However they are worded, all statements below give machine-learned estimates of the named method's results, not calculations or measurements. Some random noise has been added.

ML-predicted DFT-r2SCAN predicts the dopant segregation energy (best interface site relative to the semiconductor interior, negative if the interface is preferred) for the Ti_i defect placed at the ZrOs-on-Si (001) interface (remark: an idealized interface) to be -1.3 eV.
We consider substitutional S on the Se site and a single C atom replacing Se side by side in WSe2 monolayer, for which the ML-predicted DFT-HSE06 association energy (energy released on pairing, with all species neutral) is 0.6 eV.
This section concerns the F-B pair (F_Ge–B_Ge) in diamond-cubic Ge, whose binding energy E_b (positive = bound) for neutral defects in ML-predicted DFT-HSE06 is 0.7 eV.
Applied to Bi (0001) on ZnO (10-10) (wurtzite structure) with 6.0 atoms/nm² of Ti trapped beneath the film (remark: this method failed a lab check: a work of adhesion's change between two substrates), ML-predicted r2SCAN+rVV10 gives the relaxed work of separation (impurity left on the energetically preferred surface) as 1.58 J/m^2.
